Properties predicted by machine learning for real and hypothetical materials:

Task: estimate the ML-DFT (r2SCAN) result for the (311) face of orthorhombic NdTiCrB₆ (space group Pbam, no. 55).
Answer: work function Φ 3.85 eV

Task: estimate the ML-DFT (r2SCAN) result for the (10-10) surface of Au2Al3 (space group P-3m1).
Answer: work function Φ 4.40 eV